Surrogate-model predictions

Formula & Functional & Remark & Work of separation [J m-2] \\
\hline
Pd7Se4 (110) (P21212) deposited on WSi2 (101) (I4/mmm) & ML-estimated r2SCAN+rVV10 & - & 2.53 \\
BiVO4 (010) (C2/c) deposited on Rb2SnCl6 (111) (Fm-3m) & ML-estimated r2SCAN+rVV10 & - & 0.28 \\
Hf2Ge (101) (I4/mcm) deposited on MoP (10-10) (P-6m2) & ML-estimated r2SCAN+rVV10 & - & 3.13 \\
Hf (10-10) (P63/mmc) deposited on Ru4Si3 (001) (Pnma) & ML-estimated r2SCAN+rVV10 & - & 4.66 \\
ZnO (11-20) (P63mc) deposited on Ga2AsP (112) (P-4m2) [zincblende (110)] & ML-estimated r2SCAN+rVV10 & - & 1 \\
NdCd (110) (Pm-3m) deposited on Co (110) (Fm-3m) & ML-estimated r2SCAN+rVV10 & - & 3.22 \\
Bi (0001) (R-3m) deposited on SrPd5 (10-10) (P6/mmm) & ML-estimated r2SCAN+rVV10 & - & 2.19 \\
Fe (110) (Im-3m) deposited on CaCrO4 (110) (I41/amd) & ML-estimated r2SCAN+rVV10 & this method failed a lab check: work of separation & 1.67 \\
P63/mmc Ho(0001) on Pm-3m YbIn(111) & ML-estimated r2SCAN+rVV10 & - & 2.48 \\
NbGe2 (0001) (P6222) deposited on ScAl3 (111) (Pm-3m) & ML-estimated r2SCAN+rVV10 & - & 3.03 \\
InGaSb2 (112) (P-4m2) [zincblende (110)] deposited on KI (110) (Fm-3m) & ML-estimated r2SCAN+rVV10 & - & 0.2 \\
TaB2 (0001) (P6/mmm) deposited on Ar (111) (Fm-3m) & ML-estimated r2SCAN+rVV10 & this method failed a lab check: work of separation & 0.3 \\